Surrogate-model predictions

When the TbMg(100) [Pm-3m]/LiBr(110) [Fm-3m] interface is calculated with ML-r2SCAN+rVV10 (remark: this method failed a lab check: work of separation), the separation work is 0.83 J m⁻².
We ran ML-r2SCAN+rVV10 on the BAs(110) [F-43m]/BaBiO<sub>3</sub>(10-1) [C2/m] interface and found that its separation work is 2.1 J m⁻².
When the Cu<sub>6</sub>Sn<sub>5</sub>(110) [C2/c]/Zr(0001) [P6<sub>3</sub>/mmc] interface is calculated with ML-r2SCAN+rVV10, the separation work is 3 J m⁻².
When the ZrTe<sub>3</sub>(10-1) [P2<sub>1</sub>/m]/MgPd(110) [Pm-3m] interface is calculated with ML-r2SCAN+rVV10, the separation work is 1.55 J m⁻².
When the Nb(110) [Im-3m]/PtO<sub>2</sub>(010) [Pnnm] interface is calculated with ML-r2SCAN+rVV10 (remark: this method failed a lab check: work of separation), the separation work is 5.46 J m⁻².
We ran ML-r2SCAN+rVV10 on Cu(111) on Ni2Si(101) (Co2Si structure) (remark: this method has passed no lab check, and failed one on pairs that react) and found that its ideal work of separation (W<sub>sep</sub>) is 3.47 J m⁻².
When the HfO<sub>2</sub>(010) [Pbca]/CaF<sub>2</sub>(110) [Fm-3m] interface is calculated with ML-r2SCAN+rVV10, the separation work is 1.4 J m⁻².
We ran ML-r2SCAN+rVV10 on the HfH<sub>2</sub>(101) [I4/mmm]/KMgF<sub>3</sub>(100) [Pm-3m] interface (remark: this method failed a lab check: work of separation) and found that its separation work is 0.61 J m⁻².
We ran ML-r2SCAN+rVV10 on Ca(111)/BaWO<sub>4</sub>(101) (remark: this method failed a lab check: a work of adhesion's change between two substrates) and found that its ideal work of separation (W<sub>sep</sub>) is 0.77 J m⁻².
We ran ML-r2SCAN+rVV10 on the Ni<sub>3</sub>Se<sub>2</sub>(10-11) [R32]/LaSe(100) [Fm-3m] interface and found that its separation work is 1.69 J m⁻².
We ran ML-r2SCAN+rVV10 on the Cu<sub>3</sub>Al(100) [Pmmn]/AuZn(110) [Pm-3m] interface and found that its separation work is 2.75 J m⁻².
We ran ML-r2SCAN+rVV10 on the PtSe<sub>2</sub>(0001) [P-3m1]/NbIr<sub>3</sub>(111) [Pm-3m] interface and found that its separation work is 1.92 J m⁻².